AgTeRhWO8 [C2/m] / ML-r²SCAN + SOC / r2SCAN Eg w/ SOC 1.07 eV